Surrogate-model predictions

YGe(001) [Cmcm]/ScB2(10-11) [P6/mmm] / ML-predicted r2SCAN+rVV10 / work of separation 1.97 J m⁻²
Cr2AlC(0001) [P6_3/mmc]/ZrC(100) [Fm-3m] / ML-predicted r2SCAN+rVV10 / work of separation 3.67 J m⁻²